A fitted model's guesses for known or invented materials:

We ran ML-r2SCAN+rVV10 on the (51$\bar{1}$) surface plane of Gd$_2$MgO$_4$ (C2/m) and found that its specific surface energy is 1.10 J m⁻².